Surrogate-model predictions

surrogate HSE06 predicts that the H_i-H_i complex in MgO in Fm-3m (remark: shallow levels aren't counted) has a transition level for 0/-2 relative to the VBM of 5.98 eV. estimated HSE06 predicts that the nearest-neighbour pair of Y on the Hf sublattice and the Te-on-O substitution in ferroelectric orthorhombic HfO2 (remark: shallow levels aren't counted) has a position of the +7/+5 level above the VBM of 0.61 eV. ML-HSE06 gives a nearest-neighbor pair of a N_i interstitial and Zn at an Al site in α-Al2O3 a binding energy (positive if they attract) (Zn_Al(0) + N_i(+2) → Zn_Al–N_i(+2)) of 1.24 eV. ML-predicted HSE06 gives the first-neighbour pair formed by C occupying one Si site and the Li_Si substitutional defect in β-Si3N4 in P63/m an energy released by the reaction C_Si(0) + Li_Si(-1) → C_Si–Li_Si(-1) of 1.35 eV.